Machine-learning estimates, not calculations

formula & functional & remark & work of separation W_sep [J m-2] \\
\hline
Pt(001) deposited on CuAl2-structured W2B(101) & surrogate r²SCAN+rVV10 & this method has passed no lab check, and failed one on pairs that react & 5.69 \\
R-3m RbHoSe2(10-11) on Pmc21 ScAlN2(110) [wurtzite (10-10)] & surrogate r²SCAN+rVV10 & - & 0.74 \\